Estimates, from a fitted model

We take the ML-estimated Vickers hardness H_V of Ti0.54Ta0.46C to be 24.7 GPa.
We take the ML-estimated Vickers hardness H_V of LiCaAsH2O5 to be 2.33 GPa.
We take the ML-estimated Vickers hardness H_V of SrGaCuSe3 to be 3.30 GPa.